Machine-learning estimates, not calculations

At the ML-predicted r2SCAN+rVV10 level, a BaMg2P2(0001) [P-3m1]/Bi2Te2Se(0001) [R-3m] stack shows a work of separation of 0.55 J/m². At the ML-predicted r2SCAN+rVV10 level, a tungsten(100) [Im-3m]/barium ditelluride (101) [I4/mcm] stack (remark: this method failed a lab check: work of separation) shows a work of separation of 2.69 J/m². At the ML-predicted r2SCAN+rVV10 level, I41/amd Sn(101) on Pnma PdGe(111) shows a work of separation of 1.93 J/m². According to ML-predicted r2SCAN+rVV10, P63/mmc Mg(10-10) on Im-3m Fe(110) has a work of separation of 2.59 J/m². According to ML-predicted r2SCAN+rVV10, a molybdenum(110) [Im-3m]/Bi4Te3(10-14) [R-3m] stack (remark: this method failed a lab check: work of separation) has a work of separation of 2.56 J/m². According to ML-predicted r2SCAN+rVV10, P63/mmc Zr2InN(0001) on Fm-3m YSe(100) has a work of separation of 1.94 J/m². At the ML-predicted r2SCAN+rVV10 level, a ditungsten carbide (010) [Pbcn]/potassium telluride (110) [Fm-3m] stack (remark: this method failed a lab check: work of separation) shows a work of separation of 1.31 J/m². According to ML-predicted r2SCAN+rVV10, Fm-3m TbAs(100) on C2/m Y2Si2O7(110) (remark: this method failed a lab check: work of separation) has a work of separation of 0.9 J/m².